Machine-learning estimates, not calculations

| compound | space group | system | method | remark | result |
|---|---|---|---|---|---|
| theta-Al2O3 | C2/m | Nb on Al's site next to Se on O's site | ML-estimated HSE06 | - | binding energy (energy released on pairing) for (Nb_{Al}-Se_{O}) (q = +2) from Nb_{Al} (q = +2) + Se_{O} (q = 0) 0.35 eV |
| 3C-carborundum | - | complex formed by a P dopant on a C site and a Be dopant on a C site | estimated HSE06 | shallow levels aren't counted | E_CBM - E(+2/+1) 2.22 eV |